According to ML-r2SCAN+rVV10, Mg2GeBr6 in P-31m, No. 162 has a hole mass of 1.39 m_e.
At the ML-DFT-r2SCAN level, SrSnV2O8 in C2/m, No. 12 shows a hole mass of 2.43 m_e.
According to ML-DFT-r2SCAN, CuSi64 in R-3m, No. 166 has a hole mass of 0.49 m_e.
According to ML-r2SCAN+rVV10, PF5 in P21 has a hole mass of 19.6 m_e.
According to ML-r2SCAN+U, KPbCa2F9 in Pnma, No. 62 has a hole mass of 14.1 m_e.
At the ML-DFT-r2SCAN level, Na2HoMoO4(VO4) in Ibca, No. 73 shows a hole mass of 10.7 m_e.
According to ML-r2SCAN+U, Na2Rh(CO3)(PO4) in P21/m has a hole mass of 7.0 m_e.
At the ML-DFT-r2SCAN level, Li6Be2O5 in P42/mnm, No. 136 shows a hole mass of 3.2 m_e.
According to ML-DFT-r2SCAN, Ce2N2Te in P-3m1, No. 164 has a hole mass of 0.84 m_e.
At the ML-DFT-r2SCAN level, KNa2PrCrH9 in Pnma, No. 62 shows a hole mass of 24.6 m_e.
According to ML-DFT-r2SCAN, CuYTeSe in I212121 has a hole mass of 0.57 m_e.
At the ML-r2SCAN+rVV10 level, Rb5CuTe2 in I-42d, No. 122 shows a hole mass of 7.5 m_e.
At the ML-r2SCAN+U+rVV10 level, BaMn2VO4(AsO4) in Ibca, No. 73 shows a hole mass of 9.4 m_e.
At the ML-r2SCAN+rVV10 level, GeSbTe3 in R-3 shows a hole mass of 0.36 m_e.
At the ML-DFT-r2SCAN level, ZrMo4Se8 in F-43m, No. 216 shows a hole mass of 5.2 m_e.
At the ML-r2SCAN+rVV10 level, Cd9Te7Se2 in P-4m2 shows a hole mass of 0.62 m_e.